Approximate values: calculated results with some random noise added.

We report the approximate HSE06 binding energy (positive if they attract) (Fermi level at the conduction band's bottom) for the Sb_Si–P_Ge center in zinc-blende SiGe (an ordered alloy) as 0.48 eV.
The approximate r2SCAN data give the segregation energy (from the interior of Si0.5Ge0.5) for H as an interstitial at the interface of Si0.5Ge0.5 on Si(110) (1.19×10¹⁴ per cm²) (remark: the alloy is an ordered stand-in) as about -0.08 eV.
Approximate r²SCAN+rVV10 | Pna2_1 BiInO3(010) on Fd-3m MgRh2O4(110) | work of separation | about 2.64 J/m²
Question: For C migration by the interstitial mechanism in Ga2O3 (C2/m, β-phase, charge 0), what is the migration barrier (along [0 1 0]) in approximate r2SCAN? Answer: about 1.40 eV.
Estimated shift of the band offsets (AlAs less GaAs) for an interstitial hydrogen atom at the interface of AlAs grown on (001)-oriented GaAs (1.56×10¹⁴ per cm²) (remark: a nearly equal site gives another shift) (approximate r2SCAN): -0.08 eV.
Applied to a-Ti0.62(Si,Ge)0.38/Si0.5Ge0.5 contact sample 4 with interstitial As in the film (site 1, neighbors: 4 Ti, 2 Ge, 1 Si), approximate HSE06 + SOC gives the shift of the electron barrier as about 0.21 eV.
Density functional theory with approximate PBE0 puts the binding energy (positive if they attract) (v_Ge(-4) + v_O(0) → v_Ge–v_O(-4)) for a vacancy of Ge next to a vacancy of O in alpha-quartz GeO2 (P3121) (remark: the host may rearrange around v_Ge–v_O(-4); v_Ge–v_O(-4) may not be converged; v_Ge–v_O can rearrange into a lower defect; v_Ge(-4) may not be converged; v_Ge can rearrange into a lower defect) at 0.89 eV.
When Mg substituting for Al or Ga at the AlN/GaN(0001) interface (2.85×10¹⁴ per cm²) is treated with approximate HSE06, the segregation energy (from the interior of GaN) is about -0.07 eV.
